Estimates for ideal, clean interfaces

Within ML-r2SCAN+rVV10, the tetragonal MnPt(110)/hexagonal V$_2$AlC(10-10) interface is found to have an ideal work of separation of 2.74 J/m².

Within ML-r2SCAN+rVV10, the hexagonal PtSn(10-10)/cubic Co$_2$FeSi(100) interface is found to have an ideal work of separation of 2.46 J/m².